* Ga2Mo3O12 in R-3c: ML-r²SCAN+U+rVV10 bulk modulus B<sub>0</sub> 49.2 GPa